Machine-learning estimates, not calculations

IrO2(101) on a SrGa4(103) substrate / ML-r2SCAN+rVV10 / work per unit area to separate the interface into two free surfaces: 2.76 J/m^2
Si(100) on a CdP2(110) substrate / ML-r2SCAN+rVV10 / work per unit area to separate the interface into two free surfaces: 1.48 J/m^2
KAuO2(011) on a ZrSiO4(100) substrate / ML-r2SCAN+rVV10 / work per unit area to separate the interface into two free surfaces: 0.75 J/m^2
Ce(001)/Si3N4(0001) (α-silicon nitride type) stack / ML-r2SCAN+rVV10 (remark: this method failed its lab check) / reversible work per unit area to separate the interface into two free surfaces: 2.99 J/m^2
PrMg(111) on a SrSb2O6(11-20) substrate / ML-r2SCAN+rVV10 (remark: this method failed a lab check: work of separation) / work per unit area to separate the interface into two free surfaces: 3.87 J/m^2
Fe3Al(100) on a V3B2(201) substrate / ML-r2SCAN+rVV10 / work per unit area to separate the interface into two free surfaces: 4.76 J/m^2
Os(0001)/Si-ended 312 MAX-type Ti3SiC2(0001) stack / ML-r2SCAN+rVV10 (remark: this method has passed no lab check, and failed one on pairs that react) / reversible work per unit area to separate the interface into two free surfaces: 4.63 J/m^2
Li2S(111) on a LiH(100) substrate / ML-r2SCAN+rVV10 / work per unit area to separate the interface into two free surfaces: 0.32 J/m^2